Machine-learning estimates, not calculations

At the surrogate HSE06 level, the F-Te pair (F_i–Te_O) in baddeleyite (ZrO2) (remark: shallow levels aren't counted) shows a transition level (+/-) above Ev of 2.44 eV.